Source of all values: a machine-learned model estimating the named method's output, not calculations or measurements. Some random noise has been added.

Estimated relaxed separation energy per unit area for W-ended WC (0001) covered first with Mg at an areal density of 5.9 nm^-2 and then with Zn (0001) (remark: not checked against measurements) (ML-predicted r²SCAN): 2.8 J/m2.
Applied to TiAl (101) on Hf-ended SrHfO3 (010) with F at a coverage of 0.71 ML where the two meet (remark: this method failed a lab check: a work of adhesion's change between two substrates), ML-predicted r2SCAN+rVV10 gives the interfacial work of separation (both surfaces relaxed, impurity retained by the one that binds it more strongly) as about 0.75 J/m2.
Our ML-predicted r2SCAN+rVV10 estimate of the relaxed separation energy per unit area for a layer of Nb (110) on a substrate of LaScO3 (010) with Cl at a dose of 9.2e14 cm^-2 sandwiched between them (remark: this method failed a lab check: a work of adhesion's change between two substrates) is 0.9 J/m2.
Q: What is the ML-predicted r2SCAN+rVV10 relaxed film-substrate work of separation for the W (110)/TaN-ended Ta2N (10-11) boundary decorated with 11.3 atoms/nm² of O (remark: this method has passed no lab check, and failed one on pairs that react)? A: about 2.41 J/m2.
The ML-predicted r²SCAN separation energy per unit area (after relaxation, impurity kept on the side that minimizes the energy) for a film of Rh (001) on AlF3 (10-10) with an amount of Si equivalent to 0.88 ML at the interface (remark: not checked against measurements) is about 0.0 J/m2.
In ML-predicted r2SCAN+rVV10, the relaxed work of adhesion associated with Sn (100) in contact with Ta-ended TaB2 (0001) across an interface containing Ti impurities at 6.1e14 cm⁻² (remark: this method has passed no lab check, and failed one on pairs that react) is 3.9 J/m2.
With exchange and correlation described by ML-predicted r2SCAN+rVV10, the relaxed separation work (lower of the values for leaving the impurity on the film or on the substrate) for the Cd (0001)/baddeleyite-type ZrO2 (111) interface with Al impurities at 6.1e14 cm⁻² (remark: this method failed a lab check: a work of adhesion's change between two substrates) is 1.3 J/m2.
The short answer is that the ML-predicted r²SCAN relaxed film-substrate work of separation for B-ended HfB2 (0001) covered first with a sheet density of 5.0e14 C atoms per cm² and then with Sc (0001) (remark: not checked against measurements) is 4.06 J/m2.
In this work, the film-substrate work of separation (including relaxation, with the impurity remaining on the surface where it is more stable) for an interface holding 5.7 N atoms per square nanometre between Rh (111) and La2SiO5 (100) (remark: not checked against measurements) at the ML-predicted r²SCAN level is 0.5 J/m2.
For reference, the ML-predicted r²SCAN relaxed separation energy per unit area for Au (111) in contact with NbN (001) across an interface containing 9.4e14 atoms/cm² of F (remark: not checked against measurements) is 0.1 J/m2.
ML-predicted r²SCAN predicts the relaxed adhesion energy (work per area to split the interface, minimized over which surface keeps the impurity) for Ir (111)/tetragonal zirconia-type HfO2 (101) with an amount of S equivalent to 1/4 ML between film and substrate (remark: not checked against measurements) to be 0.03 J/m2.
